Q: What does ML-r2SCAN+rVV10 give for Cd2Ge2Sb3P (C2) (temperature: 300)?
A: The r2SCAN-BTE orientationally averaged lattice thermal conductivity at room temperature in the isotopically pure limit is 4.5 W/(m·K).

Task: estimate the ML-r2SCAN+rVV10 result for Ba3 La2 Sb4 (P41, tetragonal) (for T = 300 K).
Answer: lattice thermal conductivity without isotope scattering 1.15 W/(m·K)